The ML-estimated formation enthalpy shown by Cd2Ge (space group Fm-3m, No. 225) is 0.01 eV/atom.

The ML-estimated formation enthalpy shown by GdCo0.95Mn0.05O2.968 is -2.59 eV/atom.

The ML-estimated formation enthalpy shown by Sr3AsO4 is -2.72 eV/atom.

The ML-estimated formation enthalpy shown by Lu2Ba2O5 is -3.51 eV/atom.

The ML-estimated formation enthalpy shown by HfTeO4 is -2.58 eV/atom.